compound  space group  theory  remark  minimum lattice thermal conductivity [W/(m K)]
orthorhombic CaRh<sub>2</sub>Al<sub>5</sub>  Immm, no. 71  ML-DFT-r2SCAN  probably metallic, and in good metals electrons carry most of the heat  0.89
cubic V<sub>3</sub>PtN  Pm-3m, no. 221  ML-DFT-r2SCAN  probably metallic, and in good metals electrons carry most of the heat  1.48